NbRe in Cmmm, (111) surface; ML-DFT-PBEsol; surface energy 3.09 J/m²
P42/mnm IrO2(110) on Fm-3m SrTe(100); ML-r²SCAN+rVV10 with HSE06 band edges (remark: this method failed a lab check); electron barrier 1.48 eV
Rb₂CuB₂O₅ in C2/c, T/K = 300; ML-DFT-r2SCAN; isotopically pure lattice thermal conductivity 1.53 W/(m K)
Cs2In2TeP2Se8 in P21, temperature: 300; ML-r²SCAN+rVV10; mean lattice thermal conductivity with one isotope of each element at 300 K by the Boltzmann equation in r2SCAN 0.35 W/(m K)
Fd-3m LaRu2(111) on P21/m HfSe3(001); ML-r²SCAN+rVV10 with HSE06 band edges (remark: this method failed a lab check); electron barrier 0.10 eV
ML α-In₂Se₃ (tetrahedral In down)/Hf(0001) interface; ML-r²SCAN+rVV10 with HSE06 band edges (remark: this method failed a lab check); electron barrier 0.55 eV
(110)-oriented Ba₃As₄ surface in Fdd2; ML-r²SCAN+rVV10; ionization potential 3.23 eV
Y₅Sn₃/β-Ga₂O₃(001) stack; ML-DFT-r2SCAN; interface energy -3.94 J/m²
LaCoGe₂ in Cmmm; ML-DFT-r2SCAN; estimated band gap 0.00 eV
Fe₅₇Co₂₉B₁₄ amorphous alloy (at.%); ML-DFT-r2SCAN (remark: a learned potential made the glass); formation energy 0.04 eV/atom
TiAl₃ in I4/mmm; ML-DFT-r2SCAN; plasma frequency 4.03 eV
Au in Fm3̄m, nickel dissolved at low concentration; ML-DFT-r2SCAN; heat of solution from its element 0.54 eV
amorphous Al58As42 oxynitride with 12% N; ML-DFT-HSE06 (remark: a learned potential made the glass); estimated gap with tail states 4.12 eV
Mg(BF₄)F in C2/c; ML-r²SCAN and HSE06; electronic permittivity 1.86
a-HfO₂–Ta₂O₅–SiO₂ (52.4 mol% HfO₂, 22 mol% Ta₂O₅, 25.6 mol% SiO₂); ML-DFT-r2SCAN (remark: a learned potential made the glass); static dielectric constant 13.8
a-Si₅Te₆S₈₉ (at.%); ML-r²SCAN+D3 (remark: a learned potential made the glass); formation energy -0.04 eV/atom
Be12CON6 in R-3, O vacancy; ML-r²SCAN with HSE06 band edges (remark: further charges may be stable); transition level above valence band (+1/0) 1.91 eV
a-Si₀.₄₇Sr₀.₂₇La₀.₂₆O₀.₄₂N₀.₇₈; ML-r²SCAN with HSE06's shift (remark: a learned potential made the glass; this method failed a lab check); estimated Tauc gap 3.50 eV
crystalline Nb₃Re gate electrode on a-ZrO₂; ML-DFT-r2SCAN (remark: a learned potential made the glass; this method failed a lab check); effective work function 3.76 eV
MgTi gate electrode on a-ZrO₂, interfacial oxygen 2 nm⁻²; ML-DFT-r2SCAN (remark: a learned potential made the glass); unrelaxed work of separation 3.50 J/m²
Fm-3m CsF(110) on F-43m LiZnN(110); ML-r²SCAN+rVV10 with HSE06 band edges; valence offset (film less substrate) -4.73 eV
(100)-oriented Rb₉Sr₅Sn₄Bi₃ surface in I4̄, from the bulk band edges; ML-DFT-HSE06; ionization potential 2.28 eV
HgCa₃Te₄ in P4̄3m, pair of Ca_Hg and Hg_Ca antisite defects, charge: 0; ML-r²SCAN+rVV10; energy to exchange two nearby atoms 0.58 eV
(201̄)-oriented HoInTe₃ surface in C2/m; ML-DFT-r2SCAN (remark: 4f levels left out); ionization potential 5.52 eV
Zn₄P₆N₁₂S in I4̄3m, sulfur-site fluorine (F_S); ML-r²SCAN with HSE06 band edges (remark: further charges may be stable); transition level above valence band (0/-1) 3.98 eV
Rb₂CaCd₂O₄ in C2/m; ML-DFT-r2SCAN; hole mass 3.3 m_e
FeNi₃/ZnS(001) stack; ML-r²SCAN with HSE06 band edges (remark: this method failed a lab check); electron barrier 1.37 eV
Rh(001) bonded to Ti-terminated Ti₂SC(0001); ML-r²SCAN+rVV10 (remark: this method failed a lab check); work of separation 5.93 J/m²
(061)-oriented YTe₃ surface in Cmcm; ML-r²SCAN+D4; work function 5.02 eV
film of cubic Ca(100) on rutile-type RuO₂(110), coincidence cell 2; ML-r²SCAN+rVV10 (remark: this method failed a lab check); work of separation 4.00 J/m²
Zr₂Nb₄Sn₃N₃ in C2/c; ML-DFT-r2SCAN; estimated band gap 0.00 eV
Ca3Y2Sc2SeO2 in R3m; ML-DFT-r2SCAN; bulk modulus 50.5 GPa